Surrogate-model predictions

body-centered cubic Li (100)/orthorhombic Sr$_3$GeO (100) interface by ML-r²SCAN+rVV10 (remark: this method failed a lab check: work of separation) -> interface separation energy 0.88 J m-2
Ag(001) on MoSi-ended Mo3Si(001) (A15 structure) by ML-r²SCAN+rVV10 (remark: this method has passed no lab check, and failed one on pairs that react) -> work of interfacial separation per unit area 2.31 J m-2
tetragonal Ba$_3$In$_2$O$_6$ (001)/trigonal CaMg$_2$N$_2$ (0001) interface by ML-r²SCAN+rVV10 -> interface separation energy 1.01 J m-2
Pm-3m TlBr(110) on Fm-3m AgBr(110) by ML-r²SCAN+rVV10 -> interface separation energy 0.71 J m-2
t-HfO$_2$ (100)/wurtzite-derived Zn$_2$PN$_3$ (100) interface by ML-r²SCAN+rVV10 -> interface separation energy 1.62 J m-2
rhombohedral ZnTiO$_3$ (10$\bar{1}$4)/tetragonal AgTcO$_4$ (112) interface by ML-r²SCAN+rVV10 -> interface separation energy 0.78 J m-2
cubic Fe$_4$N (111)/β-Ta$_2$N (11$\bar{2}$$\bar{1}$) interface by ML-r²SCAN+rVV10 -> interface separation energy 4.25 J m-2
monoclinic MgV$_2$O$_6$ (10$\bar{1}$)/tetragonal SrAu$_2$O$_4$ (110) interface by ML-r²SCAN+rVV10 -> interface separation energy 1.01 J m-2
6H SiC(0001)B on P-3m1 MgCl2(0001) by ML-r²SCAN+rVV10 -> interface separation energy 0.25 J m-2
CuAu-I-type MnPt (110)/α-Ti$_3$AlC$_2$ (0001) interface by ML-r²SCAN+rVV10 -> interface separation energy 4.35 J m-2
cubic GaAs (100)/B1 LiH (100) interface by ML-r²SCAN+rVV10 -> interface separation energy 0.57 J m-2
Fm-3m Ir(100) on P21/c Pd7Se2(10-1) by ML-r²SCAN+rVV10 -> interface separation energy 3.94 J m-2
hexagonal Mg (10$\bar{1}$0)/rhombohedral Al$_2$O$_3$ (01$\bar{1}$2) interface by ML-r²SCAN+rVV10 (remark: this method failed a lab check: work of separation) -> interface separation energy 0.97 J m-2
cubic NbRuSb (100)/rhombohedral KNdS$_2$ (10$\bar{1}$4) interface by ML-r²SCAN+rVV10 -> interface separation energy 1.22 J m-2
orthorhombic CaTi$_2$O$_4$ (001)/ζ-Fe2N-type V$_2$C (110) interface by ML-r²SCAN+rVV10 -> interface separation energy 2.83 J m-2
tetragonal MnPd (101)/A15 Nb$_3$Te (100) interface by ML-r²SCAN+rVV10 -> interface separation energy 3.44 J m-2
CoAl(110) on N-ended MoN(11−20) (δ-MoN structure) by ML-r²SCAN+rVV10 (remark: this method has passed no lab check, and failed one on pairs that react) -> work of interfacial separation per unit area 2.21 J m-2
orthorhombic Bi$_2$TeO$_6$ (110)/orthorhombic Bi$_2$MoO$_6$ (110) interface by ML-r²SCAN+rVV10 -> interface separation energy 0.98 J m-2
cubic CoGa (110)/cubic SiGe (110) interface by ML-r²SCAN+rVV10 (remark: this method failed a lab check: work of separation) -> interface separation energy 2.48 J m-2
tetragonal AlGaAs$_2$ (100) [zincblende (110)]/cation-ordered rock-salt Li$_3$NbO$_4$ (110) interface by ML-r²SCAN+rVV10 -> interface separation energy 0.83 J m-2
Pb(001) on N-ended Ta2N(−12−11) (ε-Fe2N structure) by ML-r²SCAN+rVV10 (remark: this method has passed no lab check, and failed one on pairs that react) -> work of interfacial separation per unit area 1.49 J m-2
rhombohedral PdCoO$_2$ (01$\bar{1}$5)/cubic HfRu (110) interface by ML-r²SCAN+rVV10 -> interface separation energy 3.78 J m-2
hexagonal Nb$_5$N$_6$ (10$\bar{1}$0)/AlB2-type ThNi$_2$ (10$\bar{1}$1) interface by ML-r²SCAN+rVV10 -> interface separation energy 3.42 J m-2
half-Heusler YPtSb (100)/tetragonal MnF$_2$ (110) interface by ML-r²SCAN+rVV10 -> interface separation energy 1.12 J m-2
face-centered cubic Au (111)/cubic InP (111)A interface by ML-r²SCAN+rVV10 (remark: this method failed a lab check: work of separation) -> interface separation energy 1.61 J m-2
Ta (110) bonded to LiAlO$_2$ (100) (γ-LiAlO2 type) by ML-r²SCAN+rVV10 (remark: this method failed a lab check: a work of adhesion's change between two substrates) -> work of interfacial separation per unit area 1.21 J m-2
CaF2-type NiSi$_2$ (110)/body-centered cubic Li (110) interface by ML-r²SCAN+rVV10 -> interface separation energy 2.03 J m-2
B35 CoSn (20$\bar{2}$1)/D03 LaMg$_3$ (111) interface by ML-r²SCAN+rVV10 -> interface separation energy 2.47 J m-2
monoclinic MgMoO$_4$ (110)/hexagonal LaSeF (10$\bar{1}$2) interface by ML-r²SCAN+rVV10 -> interface separation energy 0.77 J m-2
Fm-3m Ir(110) on Fmmm Cs2P3(001) by ML-r²SCAN+rVV10 (remark: this method failed a lab check: work of separation) -> interface separation energy 0.66 J m-2
skutterudite CoSb$_3$ (110)/rhombohedral Sr$_2$NBr (10$\bar{1}$1) interface by ML-r²SCAN+rVV10 -> interface separation energy 1.24 J m-2
cubic Nb$_3$Al$_2$C (100)/MgCu2-type ScNi$_2$ (100) interface by ML-r²SCAN+rVV10 -> interface separation energy 4.17 J m-2